Within ML-r²SCAN, Ra9SmV9Si6Rh3 (space group R-3m) is found to have a Poisson ratio (ν) of 0.287. Cr2Ge3S4 (space group P21/m) was studied in ML-r²SCAN, where its Poisson ratio (ν) equals 0.216. Within ML-r²SCAN, RePd2Pt (space group I4/mmm) is found to have a Poisson ratio (ν) of 0.319. Within ML-r²SCAN, Ga6CoFe5 (space group Cmmm) is found to have a Poisson ratio (ν) of 0.294.